Surrogate-model predictions

formula, theory, ideal work of separation (W_sep) [J m-2]
rhombohedral Ba3P2O8(0001)/rhombohedral Sb2Te3(0001) interface, surrogate r²SCAN+rVV10, 0.2
Fd-3m ZnGa2O4(100) on Pm-3m CsCl(100), surrogate r²SCAN+rVV10, 1
P-3m1 Co2AlSi2(0001) on Pm-3m LaB6(111), surrogate r²SCAN+rVV10, 1.9
cubic LaMg(100)/cubic PrCd(110) interface, surrogate r²SCAN+rVV10, 1.6